Estimates for ideal, clean interfaces

{"formula": "ZrSi₂(001)/FePd(101)", "xc": "ML-r²SCAN+rVV10", "interface separation energy [J/m^2]": 3.19}
{"formula": "LiPd(101̄0)/LaOCl(001)", "xc": "ML-r²SCAN+rVV10", "remark": "this method failed a lab check: work of separation", "interface separation energy [J/m^2]": 0.72}
{"formula": "Pnma Rb2ZnCl4(010) on R-3m KTbS2(10-11)", "xc": "ML-r²SCAN+rVV10", "interface separation energy [J/m^2]": 0.38}
{"formula": "I41/amd Mo2N(100) on P4/mbm Ta3B2(100)", "xc": "ML-r²SCAN+rVV10", "interface separation energy [J/m^2]": 4.41}
{"formula": "P-6m2 TaN(10-10) on Fm-3m SrF2(110)", "xc": "ML-r²SCAN+rVV10", "remark": "this method failed a lab check: work of separation", "interface separation energy [J/m^2]": 0.51}
{"formula": "Hf(0001) in contact with TiSi₂(001) (C54 type)", "xc": "ML-r²SCAN+rVV10", "remark": "this method has passed no lab check, and failed one on pairs that react", "work of interfacial separation per unit area [J/m^2]": 3.93}
{"formula": "Pt₃Ge(211)/PbO(100)", "xc": "ML-r²SCAN+rVV10", "remark": "this method failed a lab check: work of separation", "interface separation energy [J/m^2]": 0.76}
{"formula": "CuS(0001)/NbGa₃(101)", "xc": "ML-r²SCAN+rVV10", "interface separation energy [J/m^2]": 1.78}
{"formula": "PrMg(100)/NiAl(110)", "xc": "ML-r²SCAN+rVV10", "interface separation energy [J/m^2]": 2.38}
{"formula": "WB(001)/NbTe₄(100)", "xc": "ML-r²SCAN+rVV10", "interface separation energy [J/m^2]": 1.1}
{"formula": "Sn(110)/SrMg₂N₂(101̄1)", "xc": "ML-r²SCAN+rVV10", "remark": "this method failed a lab check: work of separation", "interface separation energy [J/m^2]": 0.8}
{"formula": "LiTl(100)/Ta₅Si₃(110)", "xc": "ML-r²SCAN+rVV10", "interface separation energy [J/m^2]": 2.57}
{"formula": "NiSi₂(110)/Cu₂ZnGeS₄(110)", "xc": "ML-r²SCAN+rVV10", "remark": "this method failed a lab check: work of separation", "interface separation energy [J/m^2]": 0.95}
{"formula": "SmRh(111)/Bi₂Te₃(0001)", "xc": "ML-r²SCAN+rVV10", "remark": "this method failed a lab check: work of separation", "interface separation energy [J/m^2]": 1.94}
{"formula": "P63/mmc CuAlO2(10-10) on I-42d CdSiAs2(110)", "xc": "ML-r²SCAN+rVV10", "interface separation energy [J/m^2]": 0.6}
{"formula": "ScRh₃(111)/PdCoO₂(011̄5)", "xc": "ML-r²SCAN+rVV10", "interface separation energy [J/m^2]": 2.96}
{"formula": "P42/mnm MoO2(101) on P63/mmc BN(0001)", "xc": "ML-r²SCAN+rVV10", "remark": "this method failed a lab check: work of separation", "interface separation energy [J/m^2]": 0.39}
{"formula": "RbHoSe₂(112̄0)/Ac₂O₃(011̄1)", "xc": "ML-r²SCAN+rVV10", "interface separation energy [J/m^2]": 1.16}
{"formula": "Al(111) in contact with calcite-structured MgCO₃(101̄4)", "xc": "ML-r²SCAN+rVV10", "remark": "this method failed a lab check: a work of adhesion's change between two substrates", "work of interfacial separation per unit area [J/m^2]": 0.37}
{"formula": "Pm-3m PdCu3(110) on Fm-3m VN(100)", "xc": "ML-r²SCAN+rVV10", "interface separation energy [J/m^2]": 2.12}
{"formula": "Ni(001) in contact with Si-terminated A15-structured Mo₃Si(110)", "xc": "ML-r²SCAN+rVV10", "remark": "this method has passed no lab check, and failed one on pairs that react", "work of interfacial separation per unit area [J/m^2]": 4.26}
{"formula": "I-42d ZnGeP2(100) on P21/m HfSe3(001)", "xc": "ML-r²SCAN+rVV10", "interface separation energy [J/m^2]": 0.2}
{"formula": "NbB(111)/Au(111)", "xc": "ML-r²SCAN+rVV10", "interface separation energy [J/m^2]": 3.04}
{"formula": "I4/mmm Ca2ZnN2(001) on F-43m InP(110)", "xc": "ML-r²SCAN+rVV10", "interface separation energy [J/m^2]": 0.71}